Machine-learning estimates, not calculations

crystal  theory  remark  work of separation [J/m²]
cubic SrTiO3 (100) with a hexagonal Dy (10-10) overlayer  ML-estimated r2SCAN+rVV10  this method failed a lab check: work of separation  2.81
cubic BP (111)B with a hexagonal ZrB2 (0001) overlayer  ML-estimated r2SCAN+rVV10  this method failed a lab check: work of separation  4.1
hexagonal AlTi4N3 (0001) with a cubic ErMg (110) overlayer  ML-estimated r2SCAN+rVV10  -  3.15
tetragonal TiAl (001) with a cubic VN (100) overlayer  ML-estimated r2SCAN+rVV10  -  4.91